README: all listed values are machine-learned estimates of what the stated method would give and should not be cited as calculations or measurements. Some random noise has been added.

Here the work of separation (relaxed, with the impurity staying on whichever surface gives the lower energy) for the Cr(110)/TiN(110) (rock salt structure) stack with 7.9 atoms of Cl per square nanometre between the layers (remark: this method has passed no lab check, and failed one on pairs that react) is given by estimated r2SCAN+rVV10 as 0.7 J/m2.
As for the interface between Co(0001) and Al-ended 211 MAX-type V2AlC(0001) containing 4.0 atoms/nm² of N (remark: not checked against measurements), the work of separation with estimated r2SCAN comes out at 3.9 J/m².
Estimated r2SCAN work of separation for the Mo(110)/LaScO3(001) (orthorhombic perovskite structure) interface with 8.6 atoms of N per square nanometre (remark: not checked against measurements): about 1.1 J/m².
Going by estimated r2SCAN, the work of separation (relaxed, with the impurity staying on whichever surface gives the lower energy) for Cu(111) deposited over 4.9 atoms of Zr per square nanometre on tugarinovite-type MoO2(-101) (remark: not checked against measurements) should be 1.05 J/m2.
Result for the In(101)/N-ended TaN(0001) (tungsten carbide structure) interface after the addition of O at a dose of 9.0e14 cm^-2 (remark: not checked against measurements), estimated r2SCAN level, separation energy per unit area (after relaxation, impurity kept on the side that minimizes the energy): 1.3 J/m².
The estimated r2SCAN+rVV10 result for the work of separation of Cu(111) deposited over an amount of Mg equivalent to 1/4 ML on rhombohedral MoB2-type MoB2(10-14) (remark: this method has passed no lab check, and failed one on pairs that react) is 2.2 J/m².
For reference, the estimated r2SCAN relaxed adhesion energy (work per area to split the interface, minimized over which surface keeps the impurity) for Ce(111) in contact with TiSi2(111) (C54 structure) across an interface containing 5.2 B atoms per square nanometre (remark: not checked against measurements) is 2.5 J/m2.
For reference, the estimated r2SCAN work of separation (relaxed separated slabs minus the joined interface, per unit area, with the impurity on its preferred side) for the Y(0001)/MgO(001) (rock salt structure) boundary decorated with S at 0.75 monolayer coverage (remark: not checked against measurements) is 0.33 J/m².
The estimated r2SCAN+rVV10 functional places the relaxed interfacial work of separation for Au(111) in contact with rock salt-type VC(001) across an interface containing O at a dose of 8.2e14 cm^-2 (remark: this method has passed no lab check, and failed one on pairs that react) at 0.4 J/m2.
Estimated r2SCAN puts the relaxed work of separation (cost per unit area of detaching the film, with the impurity on the more favourable face) for an overlayer of Pb(001) on Ta-ended TaB2(0001) (aluminium diboride structure) with B impurities at 2.0e14 cm⁻² at the buried interface (remark: not checked against measurements) at 2.08 J/m².
In estimated r2SCAN, the film-substrate work of separation (including relaxation, with the impurity remaining on the surface where it is more stable) associated with anti-rutile-type Ti2N(111) coated with Cu(111), with Zr at a coverage of 0.45 ML at the boundary (remark: not checked against measurements) is 3.0 J/m2.
In the estimated r2SCAN description of Pb(001) on TiO2-ended SrTiO3(001) (cubic perovskite structure) with an amount of H equivalent to 1.78 ML where the two meet (remark: not checked against measurements), the relaxed work of separation is 0.1 J/m².
The table lists the estimated r2SCAN work of separation (relaxed separated slabs minus the joined interface, per unit area, with the impurity on its preferred side) for an interface holding a sheet density of 2.8e14 Cr atoms per cm² between Pt(111) and AlF3(01-12) (rhombohedral trifluoride structure) (remark: not checked against measurements) as 0.37 J/m2.
The estimated r2SCAN prediction for the work of adhesion (energy per area to part the interface into relaxed surfaces, leaving the impurity where the energy is lower) of Fe(110)/Ni2B(101) (CuAl2 structure) with Zr at a coverage of 3/4 ML between film and substrate (remark: not checked against measurements) is about 4.0 J/m2.
Within estimated r2SCAN+rVV10, the separation energy per unit area (after relaxation, impurity kept on the side that minimizes the energy) for the W(110)/monazite-type LaPO4(010) interface with N at an areal density of 9.3 nm^-2 (remark: this method failed a lab check: a work of adhesion's change between two substrates) comes to 0.82 J/m2.
Using estimated r2SCAN+rVV10, we find that the work of adhesion (energy per area to part the interface into relaxed surfaces, leaving the impurity where the energy is lower) for the Os(0001)/Pd2Si(11-21) (Fe2P structure) interface after the addition of S at an areal density of 13.2 nm^-2 (remark: this method has passed no lab check, and failed one on pairs that react) is 1.91 J/m².
For reference, the estimated r2SCAN relaxed work of separation (cost per unit area of detaching the film, with the impurity on the more favourable face) for the Ta(110)/TiAl-ended antiperovskite-type Ti3AlN(001) interface with 0.33 ML of N (remark: not checked against measurements) is about 2.8 J/m².
For Ni(001) on SrO-ended SrTiO3(001) (cubic perovskite structure) with 2.6 Ti atoms per square nanometre trapped beneath the film (remark: not checked against measurements), we find the estimated r2SCAN impurity-modified work of separation to be 1.3 J/m2.
